# Estimates from a network trained on simulations for known or invented materials (not first-principles results)

Mn₃Ge (#194), V_{Mn}⁰ defect, μ_Mn at the Mn-rich limit | ML-r2SCAN | unrelaxed formation energy 0.9 eV
Ba₃Ge₆O₉N₄ (#143), V_{Ba}⁰ defect, μ_Ba at the Ba-rich limit | ML-r2SCAN | unrelaxed formation energy 11 eV
Cd₄BeS₅ (#160), V_{S}⁰ defect, μ_S at the S-rich limit | ML-r2SCAN | unrelaxed formation energy 3.3 eV
GaAlP2 (R3m), neutral Al vacancy, Al-rich | ML-r2SCAN | unrelaxed formation energy 6 eV